{"formula": "tetragonal Ga4BeNaAs5", "sg": "I-4", "xc": "ML-hybrid DFT (HSE06)", "predicted least direct gap [eV]": 1.35}
{"formula": "cubic tin(II) selenide", "sg": "P213", "xc": "ML-hybrid DFT (HSE06)", "predicted least direct gap [eV]": 1.71}
{"formula": "rhombohedral RuK4F6", "sg": "R-3c", "xc": "ML-hybrid DFT (HSE06)", "predicted least direct gap [eV]": 3.78}
{"formula": "IrPTe", "sg": "P21/c", "xc": "ML-DFT (r2SCAN)", "predicted least direct gap [eV]": 1.24}
{"formula": "rhombohedral FrInS2O8", "sg": "R-3", "xc": "ML-DFT (r2SCAN)", "predicted least direct gap [eV]": 5.09}
{"formula": "BaSi2PN5", "sg": "P212121", "xc": "ML-hybrid DFT (HSE06)", "predicted least direct gap [eV]": 5.01}
{"formula": "monoclinic Ag2BaSiSeS3", "sg": "Cm", "xc": "ML-r²SCAN+rVV10", "predicted least direct gap [eV]": 1.65}
{"formula": "hexagonal ordered SnTe0.5Se0.5", "sg": "P-62m", "xc": "ML-r²SCANh", "predicted least direct gap [eV]": 0.78}
{"formula": "PbSi2O6", "sg": "Pnma", "xc": "ML-hybrid DFT (HSE06)", "predicted least direct gap [eV]": 3.00}
{"formula": "orthorhombic TaBa2O3N", "sg": "Immm", "xc": "ML-GW (G0W0@r²SCAN)", "predicted least direct gap [eV]": 2.15}
{"formula": "monoclinic Mg2CuO3", "sg": "C2/m", "xc": "ML-r²SCAN+U", "predicted least direct gap [eV]": 1.84}
{"formula": "GdNi2SbO6", "sg": "P-4", "xc": "ML-DFT (r2SCAN)", "predicted least direct gap [eV]": 2.25}
{"formula": "hexagonal La6Ca2BaO12", "sg": "P-6", "xc": "ML-PBE0", "predicted least direct gap [eV]": 5.21}
{"formula": "CoMoF5", "sg": "P-1", "xc": "ML-hybrid DFT (HSE06)", "predicted least direct gap [eV]": 3.84}
{"formula": "monoclinic Sb4CdO9", "sg": "P2/c", "xc": "ML-hybrid DFT (HSE06)", "predicted least direct gap [eV]": 3.49}
{"formula": "hexagonal BiLi2BO4", "sg": "P63/m", "xc": "ML-DFT (r2SCAN)", "predicted least direct gap [eV]": 3.66}
{"formula": "gillespite-type CrCaSi4O10", "xc": "ML-hybrid DFT (HSE06)", "predicted least direct gap [eV]": 4.47}
{"formula": "RaTiO3", "sg": "Pm-3m", "xc": "ML-DFT (r2SCAN)", "predicted least direct gap [eV]": 2.26}
{"formula": "rhombohedral RhSeI", "sg": "R3m", "xc": "ML-hybrid DFT (HSE06)", "predicted least direct gap [eV]": 1.82}
{"formula": "monoclinic ordered BiSI0.5Cl0.5", "sg": "C2/c", "xc": "ML-hybrid DFT (HSE06)", "predicted least direct gap [eV]": 2.21}
{"formula": "monoclinic CoCsSi6As3P3", "sg": "P2", "xc": "ML-DFT (r2SCAN)", "predicted least direct gap [eV]": 1.25}
{"formula": "BaSr3Ge4O12", "sg": "R-3", "xc": "ML-DFT (r2SCAN)", "predicted least direct gap [eV]": 3.62}
{"formula": "Ti4PtO10", "sg": "Cmmm", "xc": "ML-hybrid DFT (HSE06)", "predicted least direct gap [eV]": 2.30}
{"formula": "K4NbSbS3", "sg": "R3m", "xc": "ML-hybrid DFT (HSE06)", "predicted least direct gap [eV]": 2.26}